Estimates for ideal, clean interfaces

estimated r²SCAN+rVV10 predicts that Pnma Pt3Ge2(101) on Fd-3m LaNi2(100) has a work of separation of 2.84 J/m².
estimated r²SCAN+rVV10 predicts that NiMnSb(111) on a rhombohedral InSe(0001) substrate (remark: this method failed a lab check: work of separation) has a work of separation of 1.46 J/m².
estimated r²SCAN+rVV10 gives SrMg(111) on a Cr2AlC(0001) substrate a work of separation of 2.51 J/m².
estimated r²SCAN+rVV10 predicts that Pm-3m PrHg(111) on Fd-3m Si(100) (remark: this method failed a lab check: work of separation) has a work of separation of 2.6 J/m².
estimated r²SCAN+rVV10 predicts that an Ag(001)/Mo5Si3(101) (W5Si3 structure) stack (remark: this method has passed no lab check, and failed one on pairs that react) has a work of separation of 2.37 J/m².
estimated r²SCAN+rVV10 predicts that Cu15Si4(100) on a V(100) substrate has a work of separation of 3.81 J/m².
estimated r²SCAN+rVV10 gives Ba2OTe(001) on a tetragonal ZrO2(001) substrate a work of separation of 0.67 J/m².
estimated r²SCAN+rVV10 gives a Pt(111)/Zr-ended SrZrO3(101) (orthorhombic perovskite structure) stack (remark: this method failed a lab check: a work of adhesion's change between two substrates) a work of separation of 1.43 J/m².